Re7H11NO8Sr (space group P-1); ML-r2SCAN with spin–orbit coupling; SOC-induced conduction-band spin splitting 0.0 meV
K2CeO3 (space group #193); ML-r2SCAN with spin–orbit coupling; SOC-induced conduction-band spin splitting 0.0 meV
Ba4BiSbS (space group #107); ML-r2SCAN with spin–orbit coupling; SOC-induced conduction-band spin splitting 0.0 meV
Cs3Bi5O9 (space group #157); ML-r2SCAN with spin–orbit coupling; SOC-induced conduction-band spin splitting 21.4 meV
BaSiF6 (barium silicofluoride) (space group #148); ML-r2SCAN with spin–orbit coupling; SOC-induced conduction-band spin splitting 0.0 meV
CsLa(SO4)2 (caesium lanthanum sulfate) (space group #147); ML-r2SCAN with spin–orbit coupling; SOC-induced conduction-band spin splitting 0.0 meV
Cs3KGd4Ge4S12 (space group #14); ML-r2SCAN with spin–orbit coupling; SOC-induced conduction-band spin splitting 0.0 meV
Cs2Te2W2O13 (space group #42); ML-r2SCAN with spin–orbit coupling; SOC-induced conduction-band spin splitting 9.2 meV
C12H14CdCl4N2 (space group #14); ML-r2SCAN with spin–orbit coupling; SOC-induced conduction-band spin splitting 0.0 meV
Ca3Gd8CdPd4O24 (space group R3); ML-r2SCAN with spin–orbit coupling; SOC-induced conduction-band spin splitting 0.6 meV
La2TlSb5O13 (space group #74); ML-r2SCAN with spin–orbit coupling; SOC-induced conduction-band spin splitting 0.0 meV
SnCu2I3 (space group Pnma); ML-r2SCAN with spin–orbit coupling; SOC-induced conduction-band spin splitting 0.0 meV
Ba6H6N15Cl7 (space group C2/c); ML-r2SCAN with spin–orbit coupling; SOC-induced conduction-band spin splitting 0.0 meV
KBaMg3As3 (space group P4/nmm); ML-r2SCAN with spin–orbit coupling; SOC-induced conduction-band spin splitting 0.0 meV
VSF3 (space group #7); ML-r2SCAN with spin–orbit coupling; SOC-induced conduction-band spin splitting 0.4 meV
B12H32Au2Cl8N2O6 (space group #2); ML-r2SCAN with spin–orbit coupling; SOC-induced conduction-band spin splitting 0.0 meV
Ga2Mo3O12 (gallium(III) molybdate) (space group #70); ML-r2SCAN with spin–orbit coupling; SOC-induced conduction-band spin splitting 0.0 meV
RbBSe2 (space group #15); ML-r2SCAN with spin–orbit coupling; SOC-induced conduction-band spin splitting 0.0 meV
RbHgO (space group #12); ML-r2SCAN with spin–orbit coupling; SOC-induced conduction-band spin splitting 0.0 meV
Na2Y2B2SO10 (space group #14); ML-r2SCAN with spin–orbit coupling; SOC-induced conduction-band spin splitting 0.0 meV
K3Mg(CO3)(SbO4) (space group Pmmn); ML-r2SCAN with spin–orbit coupling; SOC-induced conduction-band spin splitting 0.0 meV
Li2SrCeO4 (space group #10); ML-r2SCAN with spin–orbit coupling; SOC-induced conduction-band spin splitting 0.0 meV
NaHfF5 (space group #15); ML-r2SCAN with spin–orbit coupling; SOC-induced conduction-band spin splitting 0.0 meV
SrAgScO3 (space group #12); ML-r2SCAN with spin–orbit coupling; SOC-induced conduction-band spin splitting 0.0 meV